Compound & Space group & Theory & Bulk modulus [GPa] \\
\hline
Sc3B4Sb & P-6m2 & ML-DFT-r2SCAN & 141 \\